| formula | functional | energy per unit area to separate the interface into unrelaxed slabs [J/m2] |
|---|---|---|
| cobalt disilicide (111)–1L-BiOCl interface | ML-r2SCAN+rVV10 | 0.26 |
| monolayer MoTe2 on Zn(10-10) | ML-r2SCAN+rVV10 | 0.43 |
| tantalum carbide (100)–1L-MoSi2N4 interface | ML-r2SCAN+rVV10 | 0.48 |
| titanium (0001)–1L-Bi2Te3 interface | ML-r2SCAN+rVV10 | 3.75 |
| Pt3Sn (111)–1L-GaS interface | ML-r2SCAN+rVV10 | 0.42 |
| monolayer GeSe on Ni(100) | ML-r2SCAN+rVV10 | 3.47 |
| cadmium (10-10)–1L-SnS interface | ML-r2SCAN+rVV10 | 0.52 |
| monolayer GeSe on NbN(100) | ML-r2SCAN+rVV10 | 1.57 |
| lead (111)–1L-TiS3 interface | ML-r2SCAN+rVV10 | 0.50 |
| copper (111)–1L-MoSe2 interface | ML-r2SCAN+rVV10 | 0.91 |
| osmium (10-10)–1L-SnO interface | ML-r2SCAN+rVV10 | 2.38 |
| platinum (100)–1L-BiOCl interface | ML-r2SCAN+rVV10 | 0.65 |
| monolayer TiS3 on Pd(100) | ML-r2SCAN+rVV10 | 1.92 |
| niobium (100)–1L-WS2 interface | ML-r2SCAN+rVV10 | 2.01 |
| monolayer WSSe (S side down) on CoSi2(110) | ML-r2SCAN+rVV10 | 0.57 |
| ruthenium (0001)–1L-Bi2Te3 interface | ML-r2SCAN+rVV10 | 1.90 |